# Neural-network predictions for known or invented materials (not calculations)

Task: estimate the ML-DFT-HSE06 result for Ba1 F6 Mn1 (R-3m).
Answer: predicted band gap Eg 5.29 eV

Q: What does ML-DFT-HSE06 give for Hf1 Li2 Rb2 S4 (C2/m)?
A: The predicted band gap Eg is 2.38 eV.